Estimated by a model fitted to DFT

formula; space group; case; theory; binding energy ((Si(Hf)-Be(i))[2−] from Si(Hf)[2−] + Be(i)[0], positive if bound) [eV]
monoclinic hafnium oxide; P21/c, #14; interstitial Be complexed with a Si dopant on a Hf site; ML-predicted HSE06; 1.38